Machine-learning estimates, not calculations

Within estimated HSE06, Se on the Si sublattice directly beside Ge at a site normally held by Si in 4H-SiC is found to have a binding energy in the neutral charge state of 0 eV.
Within surrogate HSE, vanadium migration by the interstitial mechanism in ZrO2 in P42/nmc (tetragonal, charge +2) is found to have a migration barrier of 2.39 eV.
Within ML-HSE06, a nearest-neighbor pair of interstitial F and Te substituting for O in monoclinic HfO2 in P21/c (remark: shallow levels aren't counted) is found to have a ε(+5/+3) − E_V of 1.11 eV.
Within ML-predicted HSE06, C on O's site next to Sn on Al's site in corundum (Al2O3) (remark: shallow levels aren't counted) is found to have a E(0/-1) − E_VBM of 4.45 eV.
The nearest-neighbour configuration of a single W atom replacing Ga and Ba at a site normally held by Ga in wurtzite GaN was studied in ML-HSE06, where its pair binding energy (Ba_Ga(-1) + W_Ga(+1) → Ba_Ga–W_Ga(0)) equals 0.7 eV.